Estimates for ideal, clean interfaces

VH₂(111) (Fm-3m) deposited on LaTe(100) (Fm-3m) by ML-r2SCAN+rVV10 → interfacial work of separation 1.14 J/m2
Co(0001)–RuB₂(110) interface by ML-r2SCAN+rVV10 (remark: this method has passed no lab check, and failed one on pairs that react) → interfacial work of separation 4.06 J/m2